compound, space group, system, theory, remark, result
Mg₃GeO₅, "P2₁/m, no. 11", -, ML-PBEsol+U, without LO-TO splitting, maximum zone-center phonon frequency (no LO-TO splitting) 829 cm^-1
Ga₆IrFe₅, "P6̄, no. 174", -, ML-r²SCAN, -, G-modulus 57 GPa
amorphous Bi₂₂.₇Ta₆.₁Ti₄.₃Si₂.₉O₆₃.₉, -, -, ML-r2SCAN+rVV10, a learned potential made the glass, tensile modulus 60 GPa
amorphous TeSe₉, -, -, ML-r2SCAN with HSE06's shift, a learned potential made the glass; this method failed a lab check, predicted Eg (Tauc) 1.3 eV
CoNbGdAc₃As₆, "R3m, no. 160", -, ML-r²SCAN, -, compression modulus 76 GPa
K₃BP₂, "C2/c, no. 15", 300 K, ML-r2SCAN+rVV10, -, isotopically pure lattice thermal conductivity 1.0 W/m·K
amorphous In64Ta27Hf9 oxide, -, -, ML-r2SCAN+rVV10, a learned potential made the glass, gravimetric density 7.6 g/cm3
"Cd₀.₅Mg₀.₅S₀.₉₃₇₅Se₀.₀₆₂₅–GaAs heterointerface, pseudomorphic on AlAs₀.₃₁₂₅P₀.₆₈₇₅(110)", -, -, ML-HSE06 with spin–orbit coupling, this method failed a lab check, conduction band offset (GaAs relative to Cd₀.₅Mg₀.₅S₀.₉₃₇₅Se₀.₀₆₂₅) 0.3 eV
Co₂NiSrO₆, "Cmcm, no. 63", -, ML-r2SCAN+U+rVV10, -, formation energy -1.6 eV/atom
BaBiO(AsO4), P-1, at 300 K, ML-r²SCAN, -, isotopically pure lattice thermal conductivity 2.1 W/m·K
TiB2, P6/mmm, "B migration by the vacancy mechanism, path: the easiest", ML-r2SCAN on a learned potential's paths, -, Em 1.7 eV
C4HN7O3, P21/c, -, ML-r²SCAN, -, high-frequency dielectric constant ε∞ (r2SCAN) 3.0